Q: What does ML-r2SCAN+rVV10 and r2SCAN give for La3ZnAlS7 (space group P63, no. 173)?
A: The maximum polar-mode LO frequency ωLO is 488 cm⁻¹.

Task: estimate the ML-r²SCAN result for CuSb3(PO4)6 (space group R3, no. 146).
Answer: maximum polar-mode LO frequency ωLO 1261 cm⁻¹

Q: What does ML-r2SCAN+rVV10 and r2SCAN give for Ca2ZnAsN (space group P21/m, no. 11)?
A: The maximum polar-mode LO frequency ωLO is 684 cm⁻¹.

Q: What does ML-r²SCAN give for AgCrZrS4 (space group Imma)?
A: The maximum polar-mode LO frequency ωLO is 365 cm⁻¹.

Task: estimate the ML-PBEsol+U result for Ba8TaNb15O48 (space group Cm, no. 8).
Answer: maximum polar-mode LO frequency ωLO 894 cm⁻¹

Q: What does ML-r2SCAN+rVV10 and HSE06 give for RbScSe2 (space group R-3m, no. 166)?
A: The maximum polar-mode LO frequency ωLO is 287 cm⁻¹.

Q: What does ML-r²SCAN give for Cu3VSe3S (space group R3m, no. 160)?
A: The maximum polar-mode LO frequency ωLO is 435 cm⁻¹.

Task: estimate the ML-r²SCAN result for LiGaN (space group P-3m1, no. 164).
Answer: maximum polar-mode LO frequency ωLO 653 cm⁻¹

Q: What does ML-r2SCAN+rVV10 and r2SCAN give for RbPrSe2 (space group R-3m, no. 166)?
A: The maximum polar-mode LO frequency ωLO is 196 cm⁻¹.

Q: What does ML-r²SCAN give for K10Be4Si4O17 (space group P-43m)?
A: The maximum polar-mode LO frequency ωLO is 1080 cm⁻¹.

Q: What does ML-r²SCAN give for Sr5In2P6 (space group Pbam, no. 55)?
A: The maximum polar-mode LO frequency ωLO is 344 cm⁻¹.

Q: What does ML-r2SCAN+rVV10 and r2SCAN give for Na4RuBr4 (space group C2/c, no. 15)?
A: The maximum polar-mode LO frequency ωLO is 263 cm⁻¹.

Task: estimate the ML-PBEsol+U result for BiMn2SbO6 (space group Pnma, no. 62).
Answer: maximum polar-mode LO frequency ωLO 707 cm⁻¹

Q: What does ML-r2SCAN and HSE06 give for In6AmO12 (space group R-3, no. 148)?
A: The maximum polar-mode LO frequency ωLO is 668 cm⁻¹.

Q: What does ML-r²SCAN give for GaYO3 (space group Pnma, no. 62)?
A: The maximum polar-mode LO frequency ωLO is 685 cm⁻¹.

Q: What does ML-r2SCAN and r2SCAN+rVV10 give for Ba3YBS6 (space group R-3c, no. 167)?
A: The maximum polar-mode LO frequency ωLO is 615 cm⁻¹.